Estimates only: a machine-learned model predicted what each named method would give, and no value below is a calculation or measurement. Some random noise has been added.

Applied to interstitial vanadium bound to a vacancy with four Sn on neighbouring lattice sites in diamond-cubic Ge, ML-estimated HSE06 gives the incremental binding energy (separate cluster and interstitial minus the combined complex, all neutral) as 2.03 eV.
Applied to In at a site normally held by Si at the interface between V<sub>3</sub>Ge and Si(001) (remark: an idealized interface), ML-estimated r²SCAN gives the energy of segregation (dopant at the optimal interface site minus dopant in the semiconductor) as -1.8 eV.
Our ML-estimated r²SCAN+rVV10 estimate of the relaxed separation energy per unit area for an overlayer of Sn(100) on YF<sub>3</sub>(010) with B at a coverage of 1.25 ML at the buried interface (remark: this method failed a lab check: a work of adhesion's change between two substrates) is 0.5 J/m2.
The short answer is that the ML-estimated HSE06 binding energy (positive if they attract) (between neutral defects) for the complex formed by substitutional Au on the Cd site and Co in an interstitial position in cubic CdTe is 1.77 eV.
The value we adopt for the ML-estimated r²SCAN interface segregation energy (lowest-energy interface site minus semiconductor bulk site) of interstitial Ni placed at the RhSb-on-Si(001) interface (remark: an idealized interface) is -1.3 eV.
This section concerns Mo(110) bonded to Ti-terminated PbTiO<sub>3</sub>(100) with 4.6 atoms/nm² of C in between (remark: not checked against measurements), whose relaxed work of adhesion in ML-estimated r²SCAN is about 0.8 J/m2.
The table lists the ML-estimated r²SCAN interface segregation energy for Sb occupying one Ge site located at the Ge(110)/Ni<sub>2</sub>Ge boundary (remark: an idealized interface) as -1.04 eV.
The ML-estimated r²SCAN+rVV10 functional places the interfacial work of separation (both surfaces relaxed, impurity retained by the one that binds it more strongly) for Os(0001) in contact with ZnO(10-10) across an interface containing H at a coverage of 1/2 ML (remark: this method failed a lab check: a work of adhesion's change between two substrates) at 1.5 J/m2.
Applied to $\mathrm{As_{O}}$–$\mathrm{Vac_{O}}$ in monoclinic Ga$_{2}$O$_{3}$, ML-estimated HSE06 gives the binding energy of the complex for neutral defects (positive if bound) as about 1.0 eV.
Here the E_bind (neutral pair from neutral constituents, positive = bound) for vanadium on Ge's site next to interstitial Hf in zinc-blende SiGe (F-43m, an ordered alloy) is given by ML-estimated HSE06 as 1.90 eV.
